Machine-learning estimates for possibly hypothetical materials (not simulated directly)

Crystal & Space group & System & Method & Remark & Formation energy E_f of the defect with charge 0 for a Fermi level at the top of the valence band [eV] \\
\hline
CsCa2Br5 & I4/mcm & Br vacancy, in the growth that favours it most & ML-r²SCAN+rVV10 with HSE06 band edges & further charges may be stable & 1.01 \\